Machine-learning estimates, not calculations

ML-r2SCAN+rVV10 predicts that the orthorhombic Ca2Ge(001)/cubic InSb(111)A interface has a W_sep of 1.32 J m-2.
ML-r2SCAN+rVV10 predicts that the tetragonal YSi2(101)/cubic ScPdSb(110) interface (remark: this method failed a lab check: work of separation) has a W_sep of 1.87 J m-2.